Q: What does ML-HSE06 + SOC give for the In<sub>x</sub>Al<sub>1−x</sub>P (x = 0.6875)–In<sub>0.8125</sub>Al<sub>0.1875</sub>As<sub>0.375</sub>P<sub>0.625</sub> heterointerface (substrate: In<sub>0.8125</sub>Al<sub>0.1875</sub>P(001)) (remark: this method failed a lab check)?
A: The electron barrier from the first layer into the second is -0.36 eV.

Task: estimate the ML-HSE06 + SOC result for the Al<sub>0.375</sub>Ga<sub>0.625</sub>As<sub>0.6875</sub>Sb<sub>0.3125</sub>–AlAs<sub>1−x</sub>Sb<sub>x</sub> (x = 0.125) heterointerface (substrate: InP(001)) (remark: this method failed a lab check).
Answer: electron barrier from the first layer into the second -0.06 eV

Q: What does ML-HSE06 + SOC give for In0.75Al0.25P/In0.5Al0.5As0.75Sb0.25 on GaSb(110) (remark: this method failed a lab check)?
A: The electron barrier from the first layer into the second is 0.14 eV.

Q: What does ML-HSE06 + SOC give for the In<sub>0.5</sub>Al<sub>0.1875</sub>Ga<sub>0.3125</sub>As–indium arsenide heterointerface (substrate: InP(001)) (remark: this method failed a lab check)?
A: The electron barrier from the first layer into the second is -0.36 eV.

Q: What does ML-HSE06 + SOC give for the In<sub>x</sub>Ga<sub>1−x</sub>As (x = 0.4375)–ZnS<sub>0.125</sub>Se<sub>0.5</sub>Te<sub>0.375</sub> heterointerface (substrate: GaAs(110)) (remark: this method failed a lab check)?
A: The electron barrier from the first layer into the second is 0.59 eV.

Q: What does ML-HSE06 + SOC give for the In<sub>x</sub>Ga<sub>1−x</sub>As (x = 0.8125)–InAs<sub>1−x</sub>P<sub>x</sub> (x = 0.125) heterointerface (substrate: In<sub>0.375</sub>Ga<sub>0.625</sub>As(001)) (remark: this method failed a lab check)?
A: The electron barrier from the first layer into the second is 0.02 eV.

Q: What does ML-HSE06 + SOC give for GaAs0.875Sb0.125/InAs0.125P0.875 on In0.375Ga0.625As(001) (remark: this method failed a lab check)?
A: The electron barrier from the first layer into the second is 0.00 eV.

Q: What does ML-HSE06 + SOC give for the In<sub>0.375</sub>Al<sub>0.1875</sub>Ga<sub>0.4375</sub>As<sub>0.5625</sub>Sb<sub>0.4375</sub>–indium arsenide heterointerface (substrate: In<sub>0.875</sub>Al<sub>0.125</sub>As(001)) (remark: this method failed a lab check)?
A: The electron barrier from the first layer into the second is -0.58 eV.